Estimates, from a fitted model

Columns: ML-estimated bulk modulus [GPa]; ML-estimated Debye temperature [K]; ML-estimated thermal conductivity [W/(m K)]; ML-estimated formation enthalpy per atom [eV/atom]
Ni3.04Al0.88Ta0.0776Nb0.0024 180, 460, 21.1, -0.40
CPd2S 90, 204, 11.8, -0.06
Ge3 Pd5 150, 260, 15.7, -0.54
Fe2 I3 19, 132, 1.22, -0.36
Bi18 Ca21 Cd4 39, 180, 2.00, -0.8
Ga4 Hf3 130, 297, 13.0, -0.54
Ga2Te0.9S2.1 35, 252, 2.34, -0.8
Ti0.95Ni0.05O2 210, 704, 6.1, -3.2
Ag1 Rb1 S1 26, 178, 0.81, -0.79
Si6P 90, 581, 20.7, -0.10
CeInO3 150, 399, 4.10, -2.9
H1 N3 9, 270, 3.22, 0.43
K2 O5 [P212121] 19, 249, 1.28, -0.8
Co3 Ge1 190, 391, 25.4, -0.13
Ba1 K4 O21 Si8 Ti1 64, 506, 2.01, -3.0
Co1 La2 O6 Sn1 160, 412, 2.76, -2.8
BaSiS3 [Pnma] 31, 238, 1.07, -1.6
Zn0.99Pb0.01I2O6 24, 226, 1.24, -0.68
Ho2S0.05Ir2O6.95 210, 372, 3.81, -2.3
Ge12 Pr1 Ru4 [Im-3] 130, 350, 3.01, -0.35
Al9 Eu1 Fe2 90, 445, 8.4, -0.32
In0.539Ta0.24Nb2.76Te4 74, 208, 1.49, -0.54
Ir1 Sn5 Zr1 100, 254, 10.0, -0.45
Ir1 O4 Se1 67, 297, 4.50, -0.9
EuPd3B0.288Ni0.032 130, 228, 16.1, -0.65
NiYInC 110, 337, 17.8, -0.45
N1 Ni2 W3 370, 415, 12.0, -0.18
Si1 Zr3 [Pm-3n] 110, 304, 9.6, -0.61
Ir0.16Ru0.84 [P63/mmc] 320, 513, 89, -0.02
Li2HgBr4 19, 134, 0.64, -1.3
Rb2PtBr6 (rubidium hexabromoplatinate) [Fm-3m] 14, 124, 0.65, -1.2
Zr2.47Ni2Sn0.53 130, 311, 12.1, -0.58